Estimated by a model fitted to DFT

MgO (Fm-3m), V_Mg defect and substitutional F on the O site on neighbouring sites | surrogate HSE06 | binding energy at E_F = the valence band's top: 0.25 eV
α-Al2O3, Li on the Al sublattice in the first coordination shell of Cl on the O sublattice | surrogate HSE06 | binding energy (positive if they attract) (Cl_O(+1) + Li_Al(+1) → Cl_O–Li_Al(+2)): 1.43 eV
wurtzite BeO (P63mc), Hf_Be substitutional defect and substitutional Li on the Be site side by side | ML-predicted HSE06 | complex binding energy, Hf_Be(+2) + Li_Be(-1) → Hf_Be–Li_Be(+1): 1.34 eV
β-Ga2O3 (C2/m), Cl on O's site next to Sr on Ga's site | estimated HSE06 | binding energy (positive if they attract) (Fermi level at the conduction band's bottom): 0.53 eV